Estimates, from a fitted model

# ML-estimated volume per atom [Å³ per atom]; ML-estimated enthalpy of formation [eV/at.]; ML-estimated linear coefficient of thermal expansion [×10⁻⁶ K⁻¹]; ML-estimated thermal conductivity λ [W/(cm K)]; ML-estimated bulk modulus B [gigapascals]
Na₂RuCl₆ (P3̄m1, no. 164): 24.3 -1.35 29 0.013 16.3
P₂C₂O: 18.90 0.02 23 0.065 10.1
NaMg₀.₅Be₀.₅Sb: 25.0 -0.40 22 0.032 31.7
NaCaPS₄: 22.9 -1.27 19 0.016 31.4
KSmP₄H₄O₁₄: 12.34 -2.37 21 0.013 37.0
LiK₃TeI₂O₆: 20.2 -1.59 33 0.0078 30.0
GeSb: 26.3 -0.02 17 0.18 40.8
SrTe₂SO₈: 14.84 -1.75 17 0.010 41.8
CaC6OBr2H6Cl2: 15.31 -0.56 27 0.015 11.3
BaMg₅: 29.3 -0.06 20 0.19 27.7
Sr₂NiV₂O₈: 13.70 -2.65 11 0.023 87
Ba₃Al₂Si₃S₁₂: 24.6 -1.60 13 0.013 38.7
CuH₂Sr₂F₃O₂: 12.53 -2.59 17 0.013 57
Ba₂P₂H₂Cl₁₀O: 24.8 -1.62 28 0.0072 17.0
ZnH₄Cl₂O₂: 13.41 -1.19 26 0.015 18.9
Ga₄GeSe₇: 25.2 -0.69 10 0.013 37.0
Sr₂B₅BrO₉: 12.32 -2.87 16 0.024 70
Rh0.98Ru0.02: 13.79 0.01 9 1.3 267
Co₃Pt₂Br₃O₅: 16.31 -0.89 13 0.053 59
CeCu2Si1.2Ge0.8: 16.95 -0.58 13 0.15 107
RbNbGe₀.₀₂Si₀.₉₈O₅: 14.49 -2.87 8 0.018 89
Na₅ErPNO₇: 12.79 -2.33 20 0.014 62
Cs₃PrI₆: 51.4 -1.75 36 0.0041 10.3
ZnH₁₀C₂S₂O₆F₈ (C2/c, no. 15): 10.50 -1.39 28 0.008 15.9
Ca3Ti4Rh12: 15.95 -0.60 11 0.16 170
TeSe₂BiF: 25.3 -0.66 18 0.0066 34.9
GaNaAs4O12: 13.18 -1.63 11 0.040 54
CsPbPtO₃F: 18.75 -1.39 19 0.010 41.8
Hf₂Al₂SnH₆O₁₂: 9.32 -2.39 9 0.021 109
CeTaSO: 17.51 -2.37 11 0.029 117
Cd₄Be₃Si₃SO₁₂: 12.65 -2.45 4.3 0.040 122
C15S4F8: 13.76 -0.41 30 0.027 9.5